Estimates for ideal, clean interfaces

[estimated r²SCAN+rVV10] hexagonal Dy (0001)/tetragonal SrGa4 (112): work of separation = 2.1 J/m²
[estimated r²SCAN+rVV10] rhombohedral Ti8C5 (01-12)/rutile IrO2 (110): work of separation = 5.9 J/m²
[estimated r²SCAN+rVV10] cubic PtSn2 (111)/orthorhombic NiGe (101): work of separation = 1.7 J/m²
[estimated r²SCAN+rVV10] hexagonal Ti2AlC (0001)/NaTl-type LiGa (110): work of separation = 3 J/m²
[estimated r²SCAN+rVV10] tetragonal CaHCl (001)/tetragonal CuInS2 (101): work of separation = 0.2 J/m²
[estimated r²SCAN+rVV10] cubic MgAg (110)/tetragonal SnO2 (100) (remark: this method failed a lab check: work of separation): work of separation = 2.2 J/m²
[estimated r²SCAN+rVV10] hexagonal C (0001)/orthorhombic In4Se3 (010) (remark: this method failed a lab check: work of separation): work of separation = 0.2 J/m²
[estimated r²SCAN+rVV10] hexagonal YGa2 (11-20)/cubic InAs (111)A (remark: this method failed a lab check: work of separation): work of separation = 1.9 J/m²
[estimated r²SCAN+rVV10] P6/mmm ZrB2(11-20) on P-421m AgYTe2(101) (remark: this method failed a lab check: work of separation): work of separation = 1.7 J/m²
[estimated r²SCAN+rVV10] Im-3m Ta(110) on Fd-3m ZnCr2O4(100) (remark: this method failed a lab check: work of separation): work of separation = 3.6 J/m²
[estimated r²SCAN+rVV10] P63/mmc Ru(10-10) on Pnma CaH2(100) (remark: this method failed a lab check: work of separation): work of separation = 2.4 J/m²
[estimated r²SCAN+rVV10] P63/mmc Cd(0001) on Pm-3m VRh3(100): work of separation = 3.1 J/m²
[estimated r²SCAN+rVV10] pyrite-type PdSb2 (100)/monoclinic Al2O3 (100) (remark: this method failed a lab check: work of separation): work of separation = 0.3 J/m²
[estimated r²SCAN+rVV10] rhombohedral LaCuO3 (10-14)/trigonal SrMg2Sb2 (10-11) (remark: this method failed a lab check: work of separation): work of separation = 1.6 J/m²
[estimated r²SCAN+rVV10] Pm-3n Nb3Ge(110) on Fm-3m PbS(110) (remark: this method failed a lab check: work of separation): work of separation = 2.8 J/m²
[estimated r²SCAN+rVV10] Fd-3m YPt2(111) on Fm-3m Ir(100): work of separation = 4.9 J/m²
[estimated r²SCAN+rVV10] pyrochlore La2Sn2O7 (100)/cubic Cs2SnCl6 (100): work of separation = 0.5 J/m²
[estimated r²SCAN+rVV10] orthorhombic NiGe (001)/cubic ScPd3 (100): work of separation = 3 J/m²
[estimated r²SCAN+rVV10] P63/mmc Hf(10-11) on Pm-3m TmIn3(100): work of separation = 2.9 J/m²
[estimated r²SCAN+rVV10] tetragonal NbAs (001)/hexagonal MgB2 (10-11): work of separation = 3.4 J/m²
[estimated r²SCAN+rVV10] hexagonal Hf (10-10)/γ-AgI (100) (remark: this method failed a lab check: work of separation): work of separation = 1.9 J/m²
[estimated r²SCAN+rVV10] orthorhombic Ag3Sn (100)/cubic PdCu3 (111): work of separation = 2.5 J/m²
[estimated r²SCAN+rVV10] fcc Ag (111)/cubic CdS (110) (remark: this method failed a lab check: work of separation): work of separation = 0.9 J/m²
[estimated r²SCAN+rVV10] hexagonal Zr (10-11)/hexagonal Hf (0001): work of separation = 3.6 J/m²
[estimated r²SCAN+rVV10] emplectite BiCuS2 (001)/PbFCl-type LaSF (001): work of separation = 0.5 J/m²
[estimated r²SCAN+rVV10] Be (0001) on IrSi (011) (MnP structure) (remark: this method has passed no lab check, and failed one on pairs that react): work of separation = 2.9 J/m²
[estimated r²SCAN+rVV10] Ir (111) on Zr-terminated Zr2SnC (0001) (211 MAX structure) (remark: this method has passed no lab check, and failed one on pairs that react): work of separation = 5.6 J/m²
[estimated r²SCAN+rVV10] cubic TiRu (100)/B2 TbMg (100): work of separation = 3.6 J/m²
[estimated r²SCAN+rVV10] cubic HoTe (100)/proustite Ag3AsS3 (11-20) (remark: this method failed a lab check: work of separation): work of separation = 1.1 J/m²
[estimated r²SCAN+rVV10] rhombohedral RbHoO2 (10-14)/monoclinic Ga2O3 (100): work of separation = 0.9 J/m²
[estimated r²SCAN+rVV10] orthorhombic CoB (001)/c-BN (100) (remark: this method failed a lab check: work of separation): work of separation = 3.2 J/m²
[estimated r²SCAN+rVV10] Li (110) on NaF (110) (rock salt structure) (remark: this method failed a lab check: a work of adhesion's change between two substrates): work of separation = 0.8 J/m²